Values estimated by a neural network (not first-principles results):

Within ML-HSE06, Ba4LaGd6AgS12O3 (Pc) is found to have a normal-incidence reflectivity from ε∞ of 0.157.
Within ML-HSE06, Fe2 Mo1 O6 (C2) is found to have a normal-incidence reflectivity from ε∞ of 0.115.
Cu5 Na2 O14 Sn4 (P-1) was studied in ML-PBEsol+U, where its normal-incidence reflectivity from ε∞ equals 0.149.
Within ML-r2SCAN+U and HSE06, Li2NiMo2O8 (C2) is found to have a normal-incidence reflectivity from ε∞ of 0.107.
Within ML-HSE06, O11 P3 Pd1 Rb3 (C2/c) is found to have a normal-incidence reflectivity from ε∞ of 0.0545.
Ba2 O6 S1 Sn1 (Fm-3m) was studied in ML-r2SCAN+U and HSE06, where its normal-incidence reflectivity from ε∞ equals 0.130.
Within ML-HSE06, Al1 As8 In7 (F-43m) is found to have a normal-incidence reflectivity from ε∞ of 0.291.
Within ML-r2SCAN, Al2 O6 Sn1 Sr1 (R-3) is found to have a normal-incidence reflectivity from ε∞ of 0.074.
Within ML-HSE06, Ca2 Er2 Ge1 O7 (P-42_1m) is found to have a normal-incidence reflectivity from ε∞ of 0.086.
Within ML-HSE06, O1 Sr1 Te1 Zn1 (P6_3mc) is found to have a normal-incidence reflectivity from ε∞ of 0.154.
Cs1 H12 Na3 O16 Si4 (I4/m) was studied in ML-HSE06, where its normal-incidence reflectivity from ε∞ equals 0.0414.
Ba2 Mn1 O6 Sn1 (Fm-3m) was studied in ML-HSE06, where its normal-incidence reflectivity from ε∞ equals 0.161.